All results below come from a machine-learned surrogate that estimates what the named method would give; none is a calculation or measurement. Some random noise has been added.

Note that the surrogate HSE06 binding energy (drop in energy from two distant neutral defects to one neutral pair) for the Fe_i defect as a nearest neighbour of As occupying one S site in bulk 2H-MoS2 is 1.4 eV.
This section concerns the Zn(0001)/rutile-type TiO2(110) stack with C at a dose of 9.1e14 cm^-2 between the layers (remark: this method failed a lab check: a work of adhesion's change between two substrates), whose relaxed separation work (lower of the values for leaving the impurity on the film or on the substrate) in surrogate r2SCAN+rVV10 is about 1.40 J/m2.
Q: What is the surrogate HSE06 defect binding energy (pair and separate parts all uncharged, positive means bound) for Ge containing Te substituting for Ge and substitutional Nb as nearest neighbours? A: 1.4 eV.
The dopant segregation energy (best interface site relative to the semiconductor interior, negative if the interface is preferred) that surrogate r2SCAN assigns to the Os/Ge(111) heterointerface hosting B at a site normally held by Ge (remark: an idealized interface) is -0.3 eV.
Modelling an interface between Mg (hcp) and Ge(001) containing one C atom in an interstitial position (remark: an idealized interface) with surrogate r2SCAN, one finds that the best-site segregation energy is -2.4 eV.
The value we adopt for the surrogate HSE06 complex binding energy (sum of the two neutral formation energies minus that of the neutral pair) of monolayer WS2 with one As atom in place of a host W atom sitting right next to one W atom adsorbed on the sheet is 2.83 eV.
Surrogate HSE06 | the dopant-decorated vacancy Zn2AlV in Ge | full dissociation energy (cost of separating the cluster into a vacancy and individual dopants, all neutral) | 2.7 eV
The surrogate r2SCAN+rVV10 data give the relaxed work of separation (impurity left on the energetically preferred surface) for an overlayer of Rh(001) on HfO2(100) (polar orthorhombic hafnia structure) with 6.9 H atoms per square nanometre at the buried interface (remark: this method failed a lab check: a work of adhesion's change between two substrates) as 1.42 J/m².
When Mo occupying one Hf site and the As_O substitutional defect on neighbouring sites in polar orthorhombic HfO2 is treated with surrogate HSE06, the neutral complex binding energy is about 2.0 eV.
The table lists the surrogate r2SCAN segregation energy (energy change on moving the dopant from inside the semiconductor to its most stable interface site) for substitutional Ga on the Si site at the interface that Si(111) forms with ScRu (remark: an idealized interface) as -0.8 eV.
Result for the Ta(110)/rock salt-type MgO(001) junction incorporating O at a dose of 9.9e14 cm^-2 (remark: not checked against measurements), surrogate r2SCAN level, interfacial work of separation: about 0.0 J/m2.
In this work, the neutral-pair binding energy for Cr occupying one Si site and one Mn atom in an interstitial position side by side in SiGe (F-43m) at the surrogate HSE06 level is 2.49 eV.
Within the surrogate HSE06 approximation, the binding energy (separated minus paired, all defects neutral) for the V_O defect paired with Y occupying one Ti site at nearest-neighbour distance in rutile TiO2 takes the value 2.9 eV.
The entry for the Sn(100)/ReB2(11-20) (rhenium diboride structure) boundary decorated with an amount of N equivalent to 1.25 ML (remark: not checked against measurements) records the surrogate r2SCAN separation energy per unit area (after relaxation, impurity kept on the side that minimizes the energy) as about 0.89 J/m2.
The surrogate r2SCAN+rVV10 prediction for the work of separation (relaxed, with the impurity staying on whichever surface gives the lower energy) of an interface holding 9.4 atoms of O per square nanometre between Ba(110) and calcium hexaboride-type LaB6(111) (remark: this method has passed no lab check, and failed one on pairs that react) is 1.23 J/m2.
